A fitted model's guesses for possibly hypothetical materials (not calculations).

Q: What does ML-r2SCAN give for Cu2FeScS4 (No. 121) (T = 300 K)?
A: The 4ph percentage of the scattering rate of heat-carrying modes is 19.

Task: estimate the ML-r2SCAN result for Sr3BiO3F3 (Pnma) (at 300 K).
Answer: 4ph percentage of the scattering rate of heat-carrying modes 8

Task: estimate the ML-r2SCAN result for BaZrSi2O7 (P21) (at 300 K).
Answer: 4ph percentage of the scattering rate of heat-carrying modes 9

Task: estimate the ML-r2SCAN+U result for Ga3O4 (No. 227) (T = 300 K).
Answer: 4ph percentage of the scattering rate of heat-carrying modes 9

Task: estimate the ML-r2SCAN result for LiTl2AlCl6 (No. 225) (T = 300 K).
Answer: 4ph percentage of the scattering rate of heat-carrying modes 24

Task: estimate the ML-r2SCAN result for Si2Ag2SnTeS6 (Cc) (at 300 K).
Answer: 4ph percentage of the scattering rate of heat-carrying modes 26

Q: What does ML-r2SCAN+rVV10 give for ScBr3 (R-3) (at 300 K)?
A: The 4ph percentage of the scattering rate of heat-carrying modes is 13.

Task: estimate the ML-r2SCAN+U result for CaTe6O13 (No. 148) (T = 300 K).
Answer: 4ph percentage of the scattering rate of heat-carrying modes 10

Task: estimate the ML-r2SCAN+rVV10 result for In4Ga6HgSb4Se9 (R3m) (at 300 K).
Answer: 4ph percentage of the scattering rate of heat-carrying modes 23

Q: What does ML-r2SCAN give for LiLaUNb4O15 (No. 2) (T = 300 K)?
A: The 4ph percentage of the scattering rate of heat-carrying modes is 11.

Q: What does ML-r2SCAN give for ZnRh2O4 (Fd-3m) (at 300 K)?
A: The 4ph percentage of the scattering rate of heat-carrying modes is 4.9.

Task: estimate the ML-r2SCAN result for BeAl2SnN4 (No. 26) (T = 300 K).
Answer: 4ph percentage of the scattering rate of heat-carrying modes 2.1